Machine-learning estimates, not calculations

When In on Ge's site next to interstitial N in germanium is calculated with estimated HSE06, the binding energy (positive if they attract) (In_Ge(-1) + N_i(0) → In_Ge–N_i(-1)) is 0.36 eV.